Surrogate-model predictions

formula, space group, system, method, binding energy (positive if they attract) (In_Hf(0) + La_Hf(0) → In_Hf–La_Hf(0)) [eV]
HfO2, Pca21, La substituting for Hf and one In atom in place of a host Hf atom on neighbouring sites, ML-predicted HSE06, 0.91